Surrogate-model predictions

formula  theory  remark  ideal work of separation (W_sep) [J m⁻²]
AlInN₂ (110) [Pmc2₁] [wurtzite (10-10)] with a PdSi (101) [Pnma] overlayer  ML-predicted r2SCAN+rVV10  this method failed a lab check: work of separation  2